Machine-learning estimates, not calculations

surrogate HSE06 gives an interstitial C atom with a single Ta atom replacing Zr as its nearest neighbour in monoclinic ZrO2 (remark: shallow levels aren't counted) a -1/-2 level relative to the VBM of 4.96 eV.

ML-HSE06 gives a single Zr vacancy immediately neighbouring O at an interstitial site in HfZrO4 in Pc (an ordered alloy) (remark: shallow levels aren't counted) a ε(-2/-4) above the valence band maximum of 2.28 eV.